Approximate values from a learned model for materials that may not exist (not first-principles results):

Compound & Space group & Case & Method & Remark & Result \\
\hline
Re(0001) deposited on VN(001) (rock salt type) & - & - & ML-r²SCAN+rVV10 & this method failed a lab check & separation work 2.7 J/m² \\
Mg$_4$Se$_3$S & Pmm2 & - & ML-r²SCAN and r²SCAN+rVV10 & - & high-frequency dielectric constant 4.2 \\
PtP$_2$ & Pa$\bar{3}$ & neutral v$_{\mathrm{P}}$ defect, phosphorus chemical potential at its upper limit & ML-r²SCAN & - & E$_{form}$ 4.1 eV \\
LuCuO3 & Cmc21 & neutral Lu vacancy, Lu-rich & ML-r²SCAN+U & - & E$_{form}$ 13.1 eV \\
amorphous Hf0.6Ta0.4O1.6N0.4 on 4H-SiC & - & - & ML-r²SCAN with hybrid band edges & a learned potential made the glass; this method failed a lab check & electron barrier height 0.0 eV \\
interface between Y$_3$In and amorphous ZrO$_2$ & - & - & ML-r²SCAN & a learned potential made the glass; this method failed a lab check & eWF 3.6 eV \\
CuZn5 & Cm & - & ML-r²SCAN & - & room-temperature resistivity 5 micro-ohm cm \\
Pnma PrScO$_3$(101)/P4/nmm NdSF(001) heterointerface & - & - & ML-r²SCAN+rVV10 with HSE06 band edges & 4f levels left out & valence band offset ΔE$_v$ (positive if lower in NdSF) -0.9 eV \\
Ra$_2$SnO$_4$ & P1 & - & ML-r²SCAN & - & formation enthalpy -2.4 eV/atom \\
C2/c Y$_2$SiO$_5$(10$\bar{1}$) covered by I4/mcm TlInTe$_2$(211), fit 2 & - & - & ML-r²SCAN+rVV10 & this method failed a lab check & ideal work of separation (W$_{sep}$) 0.6 J/m² \\
Sr$_5$Si$_3$/diamond(111) metal-semiconductor junction & - & - & ML-r²SCAN with HSE06 band edges & this method failed a lab check & n-type SBH 3.9 eV \\
GaSbSe$_2$S & C2/m & Co$_{\mathrm{Sb}}$ defect, at the defect's most favorable μ limit & ML-r²SCAN+rVV10 with HSE06 band edges & further charges may be stable & defect formation enthalpy with the Fermi energy at midgap 1.1 eV \\
SnTe3 & Cmcm & - & ML-r²SCAN & - & room-temperature resistivity 51 micro-ohm cm \\
GaSbS & Pbam & - & ML-HSE06 & - & estimated energy gap 1.7 eV \\
PbZrO$_3$/CaHfO$_3$ heterojunction on AgNbO$_3$(001) & - & - & an ML model of a dielectric-dependent hybrid + SOC & this method failed a lab check & valence band offset ΔE$_v$ (positive if lower in CaHfO$_3$) 1.2 eV \\
Hf$_3$Ru$_4$ & P4/mbm & - & ML-r²SCAN & - & estimated energy gap 0.0 eV \\
Zr$_2$TcCo & Fm$\bar{3}$m & - & ML-r²SCAN & - & room-temperature resistivity 11 micro-ohm cm \\
GaAsSb (Sb fraction 0.0625)/InAlAs (In fraction 0.625) heterojunction on InAs$_{0.125}$P$_{0.875}$(001) & - & - & ML-HSE06 + SOC & this method failed a lab check & conduction band offset ΔE$_c$ (positive if lower in GaAs$_{0.9375}$Sb$_{0.0625}$) 0.2 eV \\
amorphous silicon calcium titanium boron oxide (Ca/(Si+Ca+Ti+B) = 0.3, Ti/(Si+Ca+Ti+B) = 0.21, B/(Si+Ca+Ti+B) = 0.19) & - & - & ML-r²SCAN with HSE06's shift & a learned potential made the glass; this method failed a lab check & estimated optical band gap E$_g$ from the Tauc plot 4.6 eV \\
Ag2In2SeS3 & C2 & - & ML-DD-r²SCANH with spin-orbit coupling & - & estimated energy gap 1.6 eV \\
Hf$_2$RuZn$_3$ & R$\bar{3}$m & - & ML-r²SCAN & - & K$_0$ 151 GPa \\
RbCsAl$_2$Br$_8$ & R$\bar{3}$ & - & ML-r²SCAN+rVV10 & - & hole effective mass 8 m0 \\
HfBeFe2B2 & R-3m & - & ML-r²SCAN & - & formation enthalpy -0.4 eV/atom \\
rhombohedral CuScO$_{2}$ & No. 166 & Er atom occupying a Cu lattice site, under the most favorable growth conditions for the defect & ML-r²SCAN with HSE06 band edges & further charges may be stable & defect formation enthalpy with the Fermi energy at midgap 4.9 eV \\
amorphous B48Al24Sc22Ta6 oxide & - & - & ML-r²SCAN+rVV10 & a learned potential made the glass & dens. 3.2 g/cm3 \\
FrAu$_3$S$_2$ & P$\bar{3}$m1 & v$_{\mathrm{Fr}}$ defect, at the defect's most favorable μ limit & ML-r²SCAN+rVV10 with HSE06 band edges & further charges may be stable & defect formation enthalpy with the Fermi energy at midgap 0.5 eV \\
C$_4$H$_2$N$_3$S$_2$ & P$\bar{1}$ & - & ML-HSE06 & - & estimated energy gap 1.4 eV \\
CsY$_7$Te$_{14}$Au$_8$ & P$\bar{4}$m2 & - & ML-r²SCAN & - & estimated energy gap 0.5 eV \\
Al0.8125Ga0.1875As0.75P0.25/Al0.6875Ga0.3125As0.125P0.875 on GaAs(001) & - & - & ML-HSE06 + SOC & this method failed a lab check & valence band offset ΔE$_v$ (positive if lower in Al$_{0.6875}$Ga$_{0.3125}$As$_{0.125}$P$_{0.875}$) 0.1 eV \\
CdBeS$_2$ & Pna2$_1$ & Be$_{\mathrm{i}}$ defect & ML-r²SCAN with HSE06 band edges & further charges may be stable & (+/0) charge transition level above the VBM 2.9 eV \\
La$_{0.5}$Bi$_{0.5}$InO$_3$/PbTiO$_3$ heterojunction on AgSbO$_3$(001) & - & - & an ML model of a dielectric-dependent hybrid + SOC & this method failed a lab check & valence band offset ΔE$_v$ (positive if lower in PbTiO$_3$) -0.3 eV \\
Sr$_2$CaTi$_3$GeO$_{11}$(010) surface & Pc & - & ML-r²SCAN & - & surface energy 1.3 J/m² \\